Machine-learning estimates, not calculations

With ML-predicted r²SCAN+rVV10, we obtain for MnIr(101)/Nb(100) a work of separation of 4.2 J/m2.